Ra1 S3 Zr1 (Pnma, No. 62), vanadium replacing Zr by ML-HSE06 (remark: further charges may be stable) → ε(0/-) − Ev 0.68 eV
Ca1 Ge1 Mg1 (Pnma, No. 62), Na_Ca by ML-r2SCAN with HSE06 band edges (remark: further charges may be stable) → ε(0/-) − Ev 0.01 eV
Ag2 Ge1 Mg1 S4 (I-4, No. 82), Mg_Ge by ML-r2SCAN with HSE06 band edges (remark: further charges may be stable) → ε(0/-) − Ev 0.74 eV
gamma-Mg2SiO4, Fe_Si by ML-r2SCAN with HSE06 band edges (remark: further charges may be stable) → ε(0/-) − Ev 2.73 eV
Ga3 In1 N4 (Cm, No. 8), Mn_Ga by ML-HSE06 (remark: further charges may be stable) → ε(0/-) − Ev 1.32 eV
Ba1 In4 Li4 S21 Si2 (P-3m1, No. 164), Si_Li by ML-r2SCAN with HSE06 band edges (remark: further charges may be stable) → ε(0/-) − Ev 2.12 eV
Cu1 Ir1 S3 Sb1 (P2_12_12_1, No. 19), Cu_Ir by ML-HSE06 (remark: further charges may be stable) → ε(0/-) − Ev 0.42 eV
Mo1 O1 S1 (P-3m1, No. 164), O_Mo by ML-HSE06 (remark: further charges may be stable) → ε(0/-) − Ev 0.80 eV
Al2In5Ga3P10 (P1), interstitial P by ML-r2SCAN with HSE06 band edges (remark: further charges may be stable) → ε(0/-) − Ev 1.24 eV
Al1 Mg1 Se4 Y1 (Imma, No. 74), N_Se by ML-DD-RSH-CAM (remark: further charges may be stable) → ε(0/-) − Ev 0.57 eV
Sr3GeO5 (P4/ncc), C on O's site by ML-HSE06 (remark: further charges may be stable) → ε(0/-) − Ev 2.49 eV
Au1 Cu1 In2 S4 (Fmm2, No. 42), In_Cu by ML-HSE06 (remark: further charges may be stable) → ε(0/-) − Ev 1.96 eV
As7 Bi1 Cu23 Ga1 S32 (Cm, No. 8), Ag_As by ML-r2SCAN with HSE06 band edges (remark: further charges may be stable) → ε(0/-) − Ev 0.10 eV
Ba2PbO4 (P21/c), F on O's site by ML-HSE06 (remark: further charges may be stable) → ε(0/-) − Ev 2.23 eV
As1 Cd2 Ge1 P3 Si1 (R3, No. 146), Li_Cd by ML-HSE06 (remark: further charges may be stable) → ε(0/-) − Ev 0.03 eV
Fe1 In2 Te4 (I-4, No. 82), Sn_Fe by ML-r2SCAN+rVV10 with HSE06 band edges (remark: further charges may be stable) → ε(0/-) − Ev 1.17 eV
B2 Bi1 F1 O4 (P3_2, No. 145), Be_B by ML-DD-RSH-CAM (remark: further charges may be stable) → ε(0/-) − Ev 1.82 eV
Hf1 N4 Zn4 (Pnnm, No. 58), C_N by ML-DD-RSH-CAM (remark: further charges may be stable) → ε(0/-) − Ev 0.80 eV
ZrSiO4 (I41/amd), Nb on Zr's site by ML-HSE06 (remark: further charges may be stable) → ε(0/-) − Ev 5.93 eV
Bi1 Ga1 Ir2 S6 (P2_1/m, No. 11), vanadium replacing Ir by ML-r2SCAN with HSE06 band edges (remark: further charges may be stable) → ε(0/-) − Ev 0.93 eV
MgSiAsP (I212121), Zr on Mg's site by ML-HSE06 (remark: further charges may be stable) → ε(0/-) − Ev 2.07 eV
Mg1 Te2 (Pa-3, No. 205), Sb_Te by ML-r2SCAN+rVV10 with HSE06 band edges (remark: further charges may be stable) → ε(0/-) − Ev 0.50 eV
lithium niobite (LiNbO2), Cl_O by ML-r2SCAN with HSE06 band edges (remark: further charges may be stable) → ε(0/-) − Ev 1.97 eV
Hg1 P4 Sn2 Zn1 (I-4, No. 82), Cr_Sn by ML-r2SCAN with HSE06 band edges (remark: further charges may be stable) → ε(0/-) − Ev 0.71 eV